Estimates from a network trained on simulations for materials that may not exist.

Compound  Symmetry  Method  Density of states at the Fermi level [per eV per atom]
Zr₂NiNa  P1̄  ML-DFT-r2SCAN  0.72